These calculated values have been blurred a little, so none is exact.

Within approximate HSE, the pairing energy for neutral defects (> 0 is attractive) for a Vac_Cd-I_Te pair in CdTe comes to 1.8 eV.
The metastable (+/0) CTL above the VBM for a Vac_C-P_C pair in 4H-SiC, according to approximate HSE, is about 2.5 eV.
Next is the In0.5Ga0.5As/In0.8125Al0.1875P heterojunction on a (001) GaAs0.6875Sb0.3125 substrate, where approximate HSE06+SOC puts the conduction band discontinuity ΔE_c (positive if higher in In0.8125Al0.1875P) at 0.47 eV.
The value we adopt for the approximate HSE E(interstitial in InP bulk) − E(main interface site) of F as an interstitial at the interface of In0.5Al0.5As on InP(001) (1.43×10¹⁴ per cm²) is about 0.7 eV.
We report the approximate HSE metastable (-/2-) CTL below the CBM for a Vac_Hf-Ti_Hf pair in HfSiO4 (I41/amd, #141) as 5.80 eV.
Note that the approximate r2SCAN+rVV10 with HSE06 band edges conduction band discontinuity ΔE_c (positive if higher in PtO2) for a vertical PtO2/In2Se3-tet heterostructure of monolayers is about -0.34 eV.
In the case of tellurium occupying the arsenic site at the boundary between the In0.5Al0.5As layer and the underlying In0.5Ga0.5As(001) (sheet concentration of 1.44×10¹⁴ atoms/cm²), the energy to move the dopant from the main interface site to the As site in the third atomic layer of In0.5Ga0.5As from approximate HSE is about 0.0 eV.
Checked the approximate r²SCAN relative energy of the most stable configuration found at 5.15 Å separation (q = +2, closest pair set to zero) for a Zr_La-F_O pair in hexagonal La2O3 (P-3m1, #164) and got 0.25 eV.
The value we adopt for the approximate HSE pairing energy for neutral defects (> 0 is attractive) of a H_i-Al_Si pair in zircon-type ZrSiO4 is about 5.70 eV.
The relative energy of the most stable configuration found at 5.91 Å separation (q = +2, closest pair set to zero) obtained with approximate r²SCAN for S on P's site next to Se on P's site in zinc-blende InP (F-43m) is about -0.20 eV.
